A fitted model's guesses (not simulated directly).

crystal, space group, functional, V/N [Å³/atom]
lanthanum technetium silicide (LaTcSi), P4/nmm, ML-DFT (r2SCAN), 22